Estimated by a model fitted to DFT

hexagonal C(0001) on HfSe2(0001) by ML-predicted r2SCAN+rVV10 (remark: this method failed a lab check: work of separation) → work of separation 0.32 J/m²
IrF3(01-12) on Nb2O5(100) by ML-predicted r2SCAN+rVV10 → work of separation 1.57 J/m²
tetragonal PbTiO3(210) on CsGeI3(11-20) by ML-predicted r2SCAN+rVV10 → work of separation 0.51 J/m²
Im-3m W(100) on Pm-3m VRh3(110) by ML-predicted r2SCAN+rVV10 → work of separation 5.87 J/m²
MoSi2(001) on CsICl2(01-12) by ML-predicted r2SCAN+rVV10 (remark: this method failed a lab check: work of separation) → work of separation 1.21 J/m²
Pm-3m SrMg(100) on Fm-3m ZrN(100) by ML-predicted r2SCAN+rVV10 → work of separation 1.54 J/m²
NiAl(110) on AuZn(111) by ML-predicted r2SCAN+rVV10 → work of separation 2.58 J/m²
SiGe(110) on Gd3NbO7(100) by ML-predicted r2SCAN+rVV10 → work of separation 1.43 J/m²